These calculated values have been blurred a little, so none is exact

{"formula": "α-Al2O3", "case": "O interstitial (O_i)", "xc": "approximate hybrid DFT (HSE06)", "transition level ε(+1/0) measured from the VBM [eV]": 0.74}
{"formula": "monoclinic HfO2", "sg": "No. 14", "case": "Sc–Nb defect pair (ScHf–NbHf)", "xc": "approximate hybrid DFT (HSE06)", "transition level ε(+1/0) measured from the VBM [eV]": 0.47}